{"formula": "GaAs0.6875P0.3125/In0.6875Al0.0625Ga0.25P heterojunction, strained to GaAs (001)", "xc": "ML-HSE06 with spin–orbit coupling", "remark": "this method failed a lab check", "electron barrier from the first layer into the second [eV]": -0.1}